Surrogate-model predictions for real and hypothetical materials (not calculations):

Task: estimate the ML-r²SCAN+U result for YGeMoO₆ in P312, No. 149.
Answer: electron effective mass m* 4.1 mₑ

Task: estimate the ML-r²SCAN+rVV10 result for ScSbO₄ in I4₁/a, No. 88.
Answer: electron effective mass m* 0.49 mₑ

Task: estimate the ML-r²SCAN result for K₄InGaSnO₇ in C2/m, No. 12.
Answer: electron effective mass m* 0.37 mₑ

Task: estimate the ML-r²SCAN+rVV10 result for CH₃O₇PrSe in P4₃, No. 78.
Answer: electron effective mass m* 3.4 mₑ

Task: estimate the ML-r²SCAN+rVV10 result for Sm(AsO3)3·6H2O in P-1.
Answer: electron effective mass m* 0.56 mₑ

Q: What does ML-r²SCAN+rVV10 give for C₄H₆AgN₃ in Pna2₁, No. 33?
A: The electron effective mass m* is 2.03 mₑ.

Task: estimate the ML-r²SCAN, without spin-orbit coupling, over all directions result for SnB2C6 in Fmm2.
Answer: electron effective mass m* 0.36 mₑ

Q: What does ML-r²SCAN, without spin-orbit coupling, over all directions give for Al₄Sb₃P₉Se₁₈O₆ in Cc, No. 9?
A: The electron effective mass m* is 1.61 mₑ.

Task: estimate the ML-r²SCAN result for Cs3EuCdAu2Cl7F12 in P-1.
Answer: electron effective mass m* 22.7 mₑ

Q: What does ML-HSE06 with spin-orbit coupling where it matters, over all directions give for Be₂Zn₃Se₂S₃ in P4₃22, No. 95?
A: The electron effective mass m* is 0.29 mₑ.

Task: estimate the ML-r²SCAN+rVV10 result for KPuTe₂ in C2/m, No. 12.
Answer: electron effective mass m* 11.6 mₑ

Task: estimate the ML-r²SCAN+rVV10 result for Na₃Sn₂GeP₃ in Cm, No. 8.
Answer: electron effective mass m* 0.33 mₑ

Q: What does ML-r²SCAN give for Ag₆CuCl₈ in I4/mmm, No. 139?
A: The electron effective mass m* is 6.7 mₑ.

Task: estimate the ML-r²SCAN result for B6As in R-3m.
Answer: electron effective mass m* 0.39 mₑ

Q: What does ML-r²SCAN give for LiCd2AuS4 in Cmmm?
A: The electron effective mass m* is 0.42 mₑ.

Q: What does ML-r²SCAN+U give for AlCrInFeO₆ in P2₁, No. 4?
A: The electron effective mass m* is 11.4 mₑ.